Machine-learning estimates, not calculations

With ML-estimated r2SCAN+rVV10, we obtain for CoAl(110)/La<sub>2</sub>SiO<sub>5</sub>(100) (remark: this method failed a lab check: a work of adhesion's change between two substrates) a work of separation of 1.05 J/m².
With ML-estimated r2SCAN+rVV10, we obtain for Fm-3m Rh(100) on P63/mmc SrCuAs(0001) (remark: this method failed a lab check: work of separation) a work of separation of 1.49 J/m².
Calculations on the Nb<sub>6</sub>C<sub>5</sub>(11-1)/Y<sub>2</sub>C(0001) interface with ML-estimated r2SCAN+rVV10 yield a work of separation of 2.88 J/m².
With ML-estimated r2SCAN+rVV10, we obtain for the NbAs(001)/Au(110) interface a work of separation of 3.4 J/m².